crystal; symmetry; functional; wavenumber of the highest-lying longitudinal polar phonon [cm^-1]
monoclinic CrAs2O7; P2_1; ML-r²SCAN+U and HSE06; 985